{"formula": "a-Ca83N17 (at.%)", "xc": "ML-DFT (r2SCAN)", "remark": "a learned potential made the glass", "formation energy [eV/atom]": -0.3}